ML-DFT-r2SCAN gives Ca2HfMo2Rh4O18 in Cm (remark: without LO-TO splitting) a highest optical phonon frequency at Γ of 842 cm-1.

ML-DFT-HSE06 predicts that Hf7TiO16 in P1 (remark: without LO-TO splitting) has a highest optical phonon frequency at Γ of 792 cm-1.